| compound | space group | theory | formation energy from the elements [eV atom⁻¹] |
|---|---|---|---|
| monoclinic NiMnO4B | Pc, #7 | ML-r2SCAN+U | -2.0 |
| tetragonal Pt2SnHf4Ba4S15 | I4mm, #107 | ML-r2SCAN+rVV10 | -1.7 |
| orthorhombic MnSe2O3F4 | Pmn21, #31 | ML-HSE06+D3 | -1.6 |
| tetragonal Au10PdNiHf2 | P4/mmm, #123 | ML-r2SCAN | -0.3 |